Estimated by a model fitted to DFT

At the ML-predicted r2SCAN+rVV10 level, Na (110) deposited on ScB12 (110) shows a work of separation of 1.68 J/m2.
According to ML-predicted r2SCAN+rVV10, Fe3Al (100) deposited on PmPo (100) has a work of separation of 2.01 J/m2.
According to ML-predicted r2SCAN+rVV10, HfMo2 (100) deposited on Ni3S2 (10-11) has a work of separation of 3.56 J/m2.
According to ML-predicted r2SCAN+rVV10, MgCu2 (111) deposited on Ga (111) has a work of separation of 2.6 J/m2.
According to ML-predicted r2SCAN+rVV10, fcc Co (100) deposited on CoSn (10-10) has a work of separation of 3.09 J/m2.
According to ML-predicted r2SCAN+rVV10, NiSi (001) deposited on HoMg (100) has a work of separation of 3.33 J/m2.
At the ML-predicted r2SCAN+rVV10 level, La(111) on V-ended V2AlC(0001) (211 MAX structure) (remark: this method has passed no lab check, and failed one on pairs that react) shows a work of separation of 2.99 J/m2.
At the ML-predicted r2SCAN+rVV10 level, RbF (100) deposited on monoclinic Al2O3 (100) shows a work of separation of 0.66 J/m2.
At the ML-predicted r2SCAN+rVV10 level, Ta2N (10-10) deposited on CaF2 (110) (remark: this method failed a lab check: work of separation) shows a work of separation of 1.2 J/m2.
According to ML-predicted r2SCAN+rVV10, P63/mmc Ru2B3(10-12) on P63/mmc RhTe(10-11) has a work of separation of 3.34 J/m2.
According to ML-predicted r2SCAN+rVV10, tetragonal HfO2 (100) deposited on Li2Se (110) has a work of separation of 0.97 J/m2.
At the ML-predicted r2SCAN+rVV10 level, Ti3InN (100) deposited on Cu (111) shows a work of separation of 2.88 J/m2.
According to ML-predicted r2SCAN+rVV10, Y2GeO5 (20-1) deposited on CdTe (110) has a work of separation of 0.57 J/m2.
At the ML-predicted r2SCAN+rVV10 level, Li (111) deposited on BaAgSb (0001) (remark: this method failed a lab check: work of separation) shows a work of separation of 0.91 J/m2.
According to ML-predicted r2SCAN+rVV10, BaNbO3 (100) deposited on ZrTe3 (001) has a work of separation of 1.38 J/m2.
At the ML-predicted r2SCAN+rVV10 level, P-3m1 Sb2Te(0001) on Pm-3m TbMg(100) shows a work of separation of 2.5 J/m2.
At the ML-predicted r2SCAN+rVV10 level, PdCoO2 (0001) deposited on TaSi2 (10-10) shows a work of separation of 5.07 J/m2.
At the ML-predicted r2SCAN+rVV10 level, BaPd (111) deposited on Pd3S (110) shows a work of separation of 2.38 J/m2.
According to ML-predicted r2SCAN+rVV10, Ti2AlC (0001) deposited on Bi2Se3 (0001) (remark: this method failed a lab check: work of separation) has a work of separation of 3.14 J/m2.
At the ML-predicted r2SCAN+rVV10 level, P63/mmc Ti3AlC2(0001) on I4/mcm Zr2Ni(101) shows a work of separation of 3.48 J/m2.
According to ML-predicted r2SCAN+rVV10, NbP (101) deposited on Ti3B4 (001) has a work of separation of 3.82 J/m2.
According to ML-predicted r2SCAN+rVV10, MnGa (001) deposited on FePt (101) has a work of separation of 4.35 J/m2.
At the ML-predicted r2SCAN+rVV10 level, WC (10-11) deposited on AlB2-type YSi2 (11-20) shows a work of separation of 3.13 J/m2.
According to ML-predicted r2SCAN+rVV10, P4/mmm MnPt(110) on Pnma Sr2Sn(001) (remark: this method failed a lab check: work of separation) has a work of separation of 1.93 J/m2.